| Crystal | Space group | Functional | Imaginary part of the dielectric constant at a wavelength of 633 nm |
|---|---|---|---|
| Ga7RhSr2 | No. 115 | ML-r2SCAN | 26 |